Estimates, from a fitted model

# ML-estimated elastic stiffness constant C12 [GPa]; ML-estimated highest optical phonon frequency [cm-1]; ML-estimated enthalpy of formation [eV/atom]; ML-estimated bulk modulus [GPa]; ML-estimated thermal conductivity [W/(cm K)]
Cu0.05K0.95: 3.6 146 0.04 3.95 0.62
CePtIn5: 38 179 -0.56 78 0.315
LiSrF3: 42 397 -3.83 79 0.0351
F2: 3.6 1108 -0.22 4.01 0.0233
P-421c Ba2MnO4: 55 663 -2.68 86 0.0148
Fe2Mg3Ge3O12: 110 824 -2.29 158 0.059
ScCa2F7: 45 515 -4.23 76 0.0332
Mg0.99Mn0.01H2O2: 43 4014 -1.92 40.8 0.157
Cu3Al2(GeO4)3: 100 894 -2.02 150 0.0499
AlLaSe3: 37 355 -1.69 61 0.0097
In2ZrCs4Se7: 10 274 -1.30 17.6 0.00433
Cu7Nb4GeO19: 80 867 -1.85 93 0.0243
AlMn8: 63 363 -0.11 113 0.072